Compound  Method  Remark  Electron injection barrier [eV]
PdCoO2/Si (111) metal-semiconductor junction  ML-r2SCAN with HSE06 band edges  this method failed a lab check  0.21
Fm-3m TiN (100)/Pna21 ZnCl2 (110) interface  ML-r2SCAN+rVV10 with HSE06 band edges  this method failed a lab check  1.14